Surrogate-model predictions for possibly hypothetical materials (not simulated directly)

At the ML-r2SCAN meta-GGA level, a dilute Sn solute in Cu (Fm-3m) shows a solution enthalpy referenced to the pure solute element of 0.53 eV.
At the ML-r2SCAN meta-GGA level, Sc2 Si2 Y1 (I4/mmm) shows an estimated band gap Eg of 0.00 eV.
At the ML-r2SCAN+U level, Co1 Li1 O8 S2 (C2/m) shows an estimated band gap Eg of 0.99 eV.
At the ML-HSE06 hybrid DFT level, a N(S) center in Ge1 S1 (Pnma) (remark: further charges may be stable) shows a (0/1−) CTL above the VBM of 0.23 eV.
According to ML-r2SCAN meta-GGA, a (10-10)-oriented surface of P2 Zr3 (R-3c) has a surface formation energy of 1.76 J/m².
At the ML-r2SCAN+rVV10 level, Na2LiVSe4 (P-42m) shows a hole effective mass mh* of 1.77 m_0.
At the ML-r2SCAN meta-GGA level, Ga3 N5 Sr3 (P-1) shows an average LTC at 300 K excluding isotope scattering, from r2SCAN Boltzmann transport calculations of 3.6 W/(m·K).
At the ML-r2SCAN meta-GGA level, V on InAs(110) shows an interface energy per unit area of 0.15 J/m².
According to ML-r2SCAN meta-GGA, B5 Mo1 Ti3 (Imma) has a formation energy from the elements of -0.98 eV atom⁻¹.
At the ML-r2SCAN+rVV10 with HSE06 band edges level, a B2 HoMg(100)/monoclinic B4C(010) Schottky contact (remark: this method failed a lab check; 4f levels left out) shows an n-type Schottky barrier of 2.15 eV.
At the ML-r2SCAN with HSE06 band edges level, Ti2AlN in contact with AlN(0001) (remark: this method failed a lab check) shows an n-type Schottky barrier of 3.25 eV.
At the ML-r2SCAN meta-GGA level, CsV5Se8 (C2/m) shows an estimated band gap Eg of 0.00 eV.
At the ML-r2SCAN+rVV10 level, tetragonal TiSb2(110) on an ε-GaSe(0001) substrate, lattice match 2 (remark: this method failed a lab check) shows a work of separation W_sep of 0.24 J/m².
According to ML-r2SCAN+rVV10, amorphous Ge–Te–Se (22 at.% Ge, 34 at.% Te and 44 at.% Se) (remark: a learned potential made the glass) has a Young's modulus E of 16.3 GPa.
At the ML-r2SCAN+U level, a (10-11)-oriented surface of Co1 Mn1 O6 Y2 (R-3) (from the bulk band edges) shows an ionisation energy of 4.57 eV.
According to ML-r2SCAN+rVV10 with HSE06 band edges, a hexagonal CuScO2(10-10)/trigonal AlPO4(0001) junction has a valence band offset ΔEv (positive if lower in AlPO4) of 2.94 eV.